Surrogate-model predictions

We ran ML-predicted r2SCAN+rVV10 on Immm Nb3B4(101) on Fm-3m SrTe(100) (remark: this method failed a lab check: work of separation) and found that its work of separation W_sep is 1.2 J/m2.

We ran ML-predicted r2SCAN+rVV10 on R-3m PtCoO2(01-12) on P63/mmc Re(10-10) and found that its work of separation W_sep is 3.3 J/m2.